Machine-learning estimates, not calculations

Crystal & Functional & Work of separation [J/m²] \\
\hline
Cmcm SrSn(010) on P42/mnm CoGa3(111) & ML-estimated r²SCAN+rVV10 & 1.17 \\
P42/mnm RuO2(110) on Pm-3m LuMg(110) & ML-estimated r²SCAN+rVV10 & 5.38 \\